Machine-learning estimates, not calculations

We ran estimated hybrid DFT (HSE06) on the Zn-Ca pair (Zn_Ga–Ca_Ga) in ZB gallium arsenide and found that its binding energy Eb (positive = bound) for (Ca_Ga–Zn_Ga)′′ formed from Ca_Ga′ + Zn_Ga′ is -0.29 eV. We ran ML-hybrid DFT (HSE06) on the Fe-Mo pair (Fe_i–Mo_Ga) in monoclinic gallium oxide and found that its binding energy Eb (positive = bound) for (Mo_Ga–Fe_i)^{×} formed from Mo_Ga^{×} + Fe_i^{×} is 0.22 eV. When Ni on Cd's site next to interstitial N in zinc-blende CdTe in F-43m is calculated with surrogate hybrid DFT (HSE06), the binding energy Eb (positive = bound) for Fermi level at the valence band maximum is 0.26 eV. We ran estimated hybrid DFT (HSE06) on the Ni-F pair (Ni_i–F_i) in α-alumina in R-3c and found that its binding energy Eb (positive = bound) for Fermi level at the conduction band minimum is 0.16 eV. When Li on Zn's site next to P on In's site in InGaZnO4 in P2/m (an ordered alloy) is calculated with surrogate hybrid DFT (HSE06), the binding energy Eb (positive = bound) for Fermi level in the middle of the gap is 0.83 eV. We ran estimated hybrid DFT (HSE06) on the vacancy-Nb pair (V_C–Nb_Si) in 4H-silicon carbide and found that its binding energy Eb (positive = bound) for (Nb_Si–V_C)′ formed from Nb_Si′ + V_C^{×} is 3.68 eV. When Ta on Zr's site next to interstitial Cr in monoclinic ZrO2 in P21/c is calculated with ML-hybrid DFT (HSE06), the binding energy Eb (positive = bound) for neutral pair from neutral constituents is 0.5 eV. We ran ML-hybrid DFT (HSE06) on the Hf-Al pair (Hf_W–Al_W) in 2H-tungsten diselenide and found that its binding energy Eb (positive = bound) for (Al_W–Hf_W)′ formed from Al_W′ + Hf_W^{×} is 0.36 eV. We ran estimated hybrid DFT (HSE06) on the N-As pair (N_i–As_N) in wurtzite aluminum nitride and found that its binding energy Eb (positive = bound) for (As_N–N_i)^{×} formed from As_N^{×} + N_i^{×} is 0.61 eV. We ran estimated hybrid DFT (HSE06) on Fe on Hf's site next to Zr on Hf's site in monoclinic HfO2 in P21/c and found that its binding energy Eb (positive = bound) for (Fe_Hf–Zr_Hf)^{×} formed from Fe_Hf^{×} + Zr_Hf^{×} is 0.03 eV. We ran ML-predicted hybrid DFT (HSE06) on the K-Ni pair (K_i–Ni_Mg) in periclase (magnesium oxide) and found that its binding energy Eb (positive = bound) for Fermi level at the valence band maximum is -0.63 eV. When the vacancy-Si pair (V_Ga–Si_Ga) in wurtzite gallium nitride is calculated with ML-hybrid DFT (HSE06), the binding energy Eb (positive = bound) for (Si_Ga–V_Ga)′ formed from Si_Ga^{•} + V_Ga′′ is 1.23 eV. We ran estimated hybrid DFT (HSE06) on the vacancy-Lu pair (V_O–Lu_Ge) in α-quartz germanium dioxide in P3121 and found that its binding energy Eb (positive = bound) for (Lu_Ge–V_O)^{••} formed from Lu_Ge^{×} + V_O^{••} is 1.7 eV. When As on N's site next to a vacancy of N in β-Si3N4 in P63/m is calculated with ML-hybrid DFT (HSE06), the binding energy Eb (positive = bound) for (As_N–V_N)′′ formed from As_N^{×} + V_N′′ is 1.59 eV. We ran estimated hybrid DFT (HSE06) on Ga on Si's site next to Mg on Si's site in Si2N2O in Cmc21 and found that its binding energy Eb (positive = bound) for (Ga_Si–Mg_Si)′′ formed from Ga_Si′ + Mg_Si′ is -0.38 eV. When the Li-Ge pair (Li_i–Ge_In) in c-indium oxide is calculated with ML-hybrid DFT (HSE06), the binding energy Eb (positive = bound) for Fermi level in the middle of the gap is -0.17 eV.